# Neural-network predictions (not calculations)

With ML-HSE06 + spin-orbit coupling, we obtain for In0.1875Al0.6875Ga0.125As/Al0.25Ga0.75As0.625Sb0.375, (001) orientation, at the in-plane lattice constant of Al0.5625Ga0.4375P (remark: this method failed a lab check) a valence band lineup (In0.1875Al0.6875Ga0.125As measured from Al0.25Ga0.75As0.625Sb0.375) of -0.80 eV.
Calculations on ZnTe/Cd0.125Mg0.875S0.625Se0.375 on InP(001) with ML-HSE06 + spin-orbit coupling (remark: this method failed a lab check) yield a valence band lineup (ZnTe measured from Cd0.125Mg0.875S0.625Se0.375) of 1.99 eV.
With ML-HSE06 + spin-orbit coupling, we obtain for GaAs0.875P0.125/GaAs on GaP(001) (remark: this method failed a lab check) a valence band lineup (GaAs0.875P0.125 measured from GaAs) of -0.07 eV.
With ML-HSE06 + spin-orbit coupling, we obtain for Hg0.6875Mg0.3125Se/In0.5625Ga0.4375As0.125P0.25Sb0.625, (001) orientation, at the in-plane lattice constant of InP (remark: this method failed a lab check) a valence band lineup (Hg0.6875Mg0.3125Se measured from In0.5625Ga0.4375As0.125P0.25Sb0.625) of -1.02 eV.
Calculations on Si/Si0.40625Ge0.59375, (001) orientation, at the in-plane lattice constant of Si0.34375Ge0.65625 with ML-HSE06 + spin-orbit coupling (remark: this method failed a lab check) yield a valence band lineup (Si measured from Si0.40625Ge0.59375) of -0.30 eV.
Calculations on In0.25Al0.75P/Al0.0625Ga0.9375P0.875Sb0.125, (001) orientation, at the in-plane lattice constant of AlAs0.1875P0.8125 with ML-HSE06 + spin-orbit coupling (remark: this method failed a lab check) yield a valence band lineup (In0.25Al0.75P measured from Al0.0625Ga0.9375P0.875Sb0.125) of -0.71 eV.
Calculations on InAs0.75P0.25/InAs0.125P0.875, (001) orientation, at the in-plane lattice constant of In0.375Al0.625As with ML-HSE06 + spin-orbit coupling (remark: this method failed a lab check) yield a valence band lineup (InAs0.75P0.25 measured from InAs0.125P0.875) of 0.39 eV.
With ML-HSE06 + spin-orbit coupling, we obtain for In0.5Ga0.5As0.9375P0.0625/In0.8125Al0.1875As0.25P0.75, (001) orientation, at the in-plane lattice constant of InP (remark: this method failed a lab check) a valence band lineup (In0.5Ga0.5As0.9375P0.0625 measured from In0.8125Al0.1875As0.25P0.75) of 0.38 eV.
Calculations on In0.8125Al0.1875As0.4375Sb0.5625/In0.875Ga0.125As, (001) orientation, at the in-plane lattice constant of In0.25Al0.75Sb with ML-HSE06 + spin-orbit coupling (remark: this method failed a lab check) yield a valence band lineup (In0.8125Al0.1875As0.4375Sb0.5625 measured from In0.875Ga0.125As) of 0.13 eV.
With ML-HSE06 + spin-orbit coupling, we obtain for Si0.59375Ge0.40625/AlAs0.6875P0.3125 on Si0.9375Ge0.0625(001) (remark: this method failed a lab check) a valence band lineup (Si0.59375Ge0.40625 measured from AlAs0.6875P0.3125) of 0.69 eV.
With ML-HSE06 + spin-orbit coupling, we obtain for InAs0.8125P0.1875/In0.3125Ga0.6875As0.9375Sb0.0625 on InP(001) (remark: this method failed a lab check) a valence band lineup (InAs0.8125P0.1875 measured from In0.3125Ga0.6875As0.9375Sb0.0625) of -0.08 eV.
With ML-HSE06 + spin-orbit coupling, we obtain for Al0.125Ga0.875As/In0.1875Al0.5625Ga0.25As, (001) orientation, at the in-plane lattice constant of GaAs (remark: this method failed a lab check) a valence band lineup (Al0.125Ga0.875As measured from In0.1875Al0.5625Ga0.25As) of 0.17 eV.
With ML-HSE06 + spin-orbit coupling, we obtain for In0.0625Al0.3125Ga0.625P/Hg0.25Zn0.75S on ZnTe(001) (remark: this method failed a lab check) a valence band lineup (In0.0625Al0.3125Ga0.625P measured from Hg0.25Zn0.75S) of 0.58 eV.
Calculations on In0.4375Ga0.5625As/In0.625Al0.25Ga0.125As, (001) orientation, at the in-plane lattice constant of InP with ML-HSE06 + spin-orbit coupling (remark: this method failed a lab check) yield a valence band lineup (In0.4375Ga0.5625As measured from In0.625Al0.25Ga0.125As) of 0.13 eV.
With ML-HSE06 + spin-orbit coupling, we obtain for In0.25Ga0.75Sb/In0.0625Ga0.9375Sb on GaSb(001) (remark: this method failed a lab check) a valence band lineup (In0.25Ga0.75Sb measured from In0.0625Ga0.9375Sb) of 0.07 eV.
Calculations on InAs0.6875P0.3125/AlAs0.1875Sb0.8125, (110) orientation, at the in-plane lattice constant of AlAs0.5Sb0.5 with ML-HSE06 + spin-orbit coupling (remark: this method failed a lab check) yield a valence band lineup (InAs0.6875P0.3125 measured from AlAs0.1875Sb0.8125) of -0.31 eV.